{"compound": "Ca2In2NF7", "space_group": "F-43m", "system": "(331) surface, from the bulk band edges", "method": "ML-DFT-HSE06", "ionization energy [eV]": 6.09}
{"compound": "orthorhombic ZnBa2S3 (0 0 1) surface", "space_group": "Pnma", "system": "from the bulk band edges", "method": "ML-DFT-HSE06", "ionization energy [eV]": 4.90}
{"compound": "CaMnO3", "space_group": "P63/mmc", "system": "(0001) surface, from the bulk band edges", "method": "ML-DFT-HSE06", "ionization energy [eV]": 6.56}
{"compound": "monoclinic ErNaBr4 (1 0 0) surface", "space_group": "P2/c", "system": "from the bulk band edges", "method": "ML-DFT-HSE06", "remark": "4f levels left out", "ionization energy [eV]": 7.94}
{"compound": "H5P3O10", "space_group": "P-1", "system": "(01-1) surface, from the bulk band edges", "method": "ML-r2SCAN+rVV10", "ionization energy [eV]": 8.51}
{"compound": "orthorhombic V2SiO4 (1 0 0) surface", "space_group": "Pnma", "system": "from the bulk band edges", "method": "ML-r2SCAN+U", "ionization energy [eV]": 3.23}
{"compound": "SrMnAsF", "space_group": "P4/nmm", "system": "(001) surface, from the bulk band edges", "method": "ML-r2SCAN+rVV10", "ionization energy [eV]": 3.43}
{"compound": "monoclinic BSiO4·2H2O (1 0 0) surface", "space_group": "P21/c", "system": "from the bulk band edges", "method": "ML-DFT-HSE06", "ionization energy [eV]": 8.43}
{"compound": "monoclinic FeBi4S7 (0 1 0) surface", "space_group": "C2/m", "system": "from the bulk band edges", "method": "ML-DFT-r2SCAN", "ionization energy [eV]": 4.72}
{"compound": "triclinic WNiNb4Ca8O22 (0 1 0) surface", "space_group": "P-1", "system": "from the bulk band edges", "method": "ML-DFT-HSE06", "ionization energy [eV]": 7.29}
{"compound": "monoclinic Au2MgF8 (0 1 0) surface", "space_group": "P21/c", "system": "from the bulk band edges", "method": "ML-DFT-HSE06", "ionization energy [eV]": 10.86}
{"compound": "Cd3IrO6", "space_group": "P21/c", "system": "(001) surface, from the bulk band edges", "method": "ML-DFT-r2SCAN", "ionization energy [eV]": 5.46}
{"compound": "hexagonal SiB2N3 (10-11) surface", "space_group": "P-6", "system": "from the bulk band edges", "method": "ML-DFT-r2SCAN", "ionization energy [eV]": 5.69}
{"compound": "triclinic Sr2BiAgS6 (1 0 1) surface", "space_group": "P-1", "system": "from the bulk band edges", "method": "ML-r2SCAN+rVV10", "ionization energy [eV]": 4.83}
{"compound": "monoclinic Ta2La5O12 (0 1 0) surface", "space_group": "C2/m", "system": "from the bulk band edges", "method": "ML-DFT-r2SCAN", "ionization energy [eV]": 2.17}
{"compound": "Li4WO5", "space_group": "I4", "system": "(110) surface, from the bulk band edges", "method": "ML-DFT-r2SCAN", "ionization energy [eV]": 6.28}
{"compound": "Mg2CoH5", "space_group": "P4/nmm", "system": "(101) surface, from the bulk band edges", "method": "ML-DFT-r2SCAN", "ionization energy [eV]": 3.03}
{"compound": "CaAgVO4", "space_group": "P21/m", "system": "(001) surface, from the bulk band edges", "method": "ML-DFT-r2SCAN", "ionization energy [eV]": 6.81}
{"compound": "Mn2FeF6", "space_group": "P42/mnm", "system": "(110) surface, from the bulk band edges", "method": "ML-DFT-r2SCAN", "ionization energy [eV]": 5.66}
{"compound": "trigonal AlLaTeO6 (0001) surface", "space_group": "P-31c", "system": "from the bulk band edges", "method": "ML-DFT-HSE06", "ionization energy [eV]": 5.62}
{"compound": "orthorhombic zinc metavanadate (0 1 3) surface", "space_group": "Amm2", "system": "from the bulk band edges", "method": "ML-DFT-HSE06", "ionization energy [eV]": 9.10}
{"compound": "trigonal IrKS2 (01-18) surface", "space_group": "P-3m1", "system": "from the bulk band edges", "method": "ML-DFT-r2SCAN", "ionization energy [eV]": 3.85}
{"compound": "tetragonal NiCu2Ra2O2S2 (1 0 5) surface", "space_group": "I4/mmm", "system": "from the bulk band edges", "method": "ML-DFT-r2SCAN", "ionization energy [eV]": 3.34}
{"compound": "rhombohedral calcium thiogallate (10-10) surface", "space_group": "R-3m", "system": "from the bulk band edges", "method": "ML-r2SCAN+rVV10", "ionization energy [eV]": 5.52}
{"compound": "hexagonal BeCN2 (10-10) surface", "space_group": "P63/mmc", "system": "from the bulk band edges", "method": "ML-DFT-r2SCAN", "ionization energy [eV]": 6.09}
{"compound": "trigonal FeSrIO6 (11-20) surface", "space_group": "P312", "system": "from the bulk band edges", "method": "ML-DFT-r2SCAN", "ionization energy [eV]": 6.97}
{"compound": "orthorhombic NiSc2O4 (1 3 0) surface", "space_group": "Cmce", "system": "from the bulk band edges", "method": "ML-DFT-HSE06", "ionization energy [eV]": 5.74}
{"compound": "Lu6Hf4O17", "space_group": "P2/c", "system": "(10-1) surface, from the bulk band edges", "method": "ML-DFT-r2SCAN", "ionization energy [eV]": 6.18}
{"compound": "tetragonal ScAgTe2 (2 0 1) surface", "space_group": "P-4m2", "system": "from the bulk band edges", "method": "ML-r2SCAN+rVV10", "ionization energy [eV]": 5.63}
{"compound": "Ca2TaN3", "space_group": "Cmce", "system": "(100) surface, from the bulk band edges", "method": "ML-DFT-HSE06", "ionization energy [eV]": 3.39}
{"compound": "Ag2BeSnS4", "space_group": "I-4", "system": "(110) surface, from the bulk band edges", "method": "ML-DFT-r2SCAN", "ionization energy [eV]": 6.16}
{"compound": "tetragonal Cs6Te2S (1 0 5) surface", "space_group": "I4/mmm", "system": "from the bulk band edges", "method": "ML-DFT-HSE06", "ionization energy [eV]": 3.14}